Values estimated by a neural network for possibly hypothetical materials (not first-principles results).

Cr3Co10Mo2O30 [Fm-3m], at 300 K by ML-r2SCAN => frequency at 50% cumulative lattice thermal conductivity 79.4 cm⁻¹